Approximate values: calculated results with some random noise added.

Within the approximate r2SCAN approximation, the E_rel (lowest found at r = 3.53 Å, q = -3, zero at the nearest pair) for substitutional C on the O site complexed with substitutional N on the O site in hafnium zirconate (Pc, ordered mixed crystal) (remark: a level of C_O–N_O may be missing) takes the value about 0.12 eV.
The E_rel (lowest found at r = 4.94 Å, q = -2, zero at the nearest pair) obtained with approximate r2SCAN for substitutional Al on the Zr site complexed with substitutional N on the O site in monoclinic zirconium(IV) oxide (P2_1/c) is -0.30 eV.
The approximate r2SCAN data give the E_rel (lowest found at r = 3.79 Å, q = 0, zero at the nearest pair) for Ga on Zn's site next to N on O's site in InGaZnO4 (P2/m, an ordered alloy) as 0.80 eV.
Q: What is the approximate r2SCAN E_rel (lowest found at r = 4.52 Å, q = +3, zero at the nearest pair) for a substitutional Sb impurity complexed with a substitutional Te impurity in c-elemental silicon? A: -0.73 eV.
Applied to substitutional N on the S site complexed with substitutional Re on the Mo site in 2H-moly disulfide, approximate r2SCAN gives the E_rel (lowest found at r = 4.61 Å, q = 0, zero at the nearest pair) as about 0.41 eV.
If approximate r2SCAN is used for N on O's site next to Si on Sc's site in cubic Sc2O3 (Ia-3), the resulting E_rel (lowest found at r = 4.16 Å, q = 0, zero at the nearest pair) is 0.79 eV.
This section concerns substitutional Mg on the Al site complexed with substitutional Sc on the Al site in 2H-aluminium nitride, whose E_rel (lowest found at r = 4.37 Å, q = -1, zero at the nearest pair) in approximate r2SCAN is -0.01 eV.
For the E_rel (lowest found at r = 4.36 Å, q = +1, zero at the nearest pair) for substitutional Ge on the Si site complexed with substitutional P on the Si site in 4H-carborundum, the approximate r2SCAN value is about 0.0 eV.
Turning to substitutional Ge on the Al site complexed with substitutional Ti on the Al site in w-aluminium nitride, the approximate r2SCAN E_rel (lowest found at r = 4.37 Å, q = +2, zero at the nearest pair) amounts to about -0.02 eV.
Method: approximate r2SCAN; property: E_rel (lowest found at r = 3.61 Å, q = +3, zero at the nearest pair); structure: substitutional As on the Si site complexed with substitutional O on the C site in 4H-carborundum; value: about -0.84 eV.
Approximate r2SCAN puts the E_rel (lowest found at r = 4.31 Å, q = +1, zero at the nearest pair) for substitutional Ga on the Zr site complexed with an O-site vacancy in m-zirconium(IV) oxide at about 0.76 eV.
Within the approximate r2SCAN approximation, the E_rel (lowest found at r = 5.67 Å, q = -1, zero at the nearest pair) for substitutional Be on the Ga site complexed with substitutional In on the Ga site in zinc-blende gallium monoarsenide (F-43m) takes the value about -0.20 eV.
For a system consisting of substitutional F on the O site complexed with substitutional Mg on the Hf site in monoclinic hafnium(IV) oxide (P2_1/c), the approximate r2SCAN E_rel (lowest found at r = 3.57 Å, q = -1, zero at the nearest pair) is about 0.8 eV.
For the E_rel (lowest found at r = 3.85 Å, q = +2, zero at the nearest pair) of substitutional Hf on the Al site complexed with substitutional Si on the Al site in sapphire (aluminum(III) oxide), approximate r2SCAN yields 0.15 eV.
